Rough figures, taken from calculations and perturbed at random

## alpha-alumina (R-3c), gallium–zirconium complex (Ga_Al–Zr_Al)
approximate HSE results
remark: some electrons of Ga_Al–Zr_Al(-2) may be the host's own
(-/2-) level relative to the valence band maximum: 7.9 eV

## beta-gallium oxide (C2/m), calcium–magnesium complex (Ca_Ga–Mg_Ga)
approximate HSE results
remark: the host may rearrange around Ca_Ga–Mg_Ga(+1)
(+/0) level relative to the valence band maximum: 1.32 eV

## diamond cubic silicon (Fd-3m), nitrogen on a lattice site
approximate HSE results
(+/0) level relative to the valence band maximum: 0.13 eV